At the ML-r²SCAN level, triclinic Cu2PtSe4 in #2 shows a plasma frequency of 2.55 eV.
At the ML-r²SCAN level, hexagonal LuZr in #187 shows a plasma frequency of 3.57 eV.
According to ML-r²SCAN, cubic VFeCoAl in #216 has a plasma frequency of 3.25 eV.
According to ML-r²SCAN, trigonal NaTa7Sn2C6 in #164 has a plasma frequency of 3.95 eV.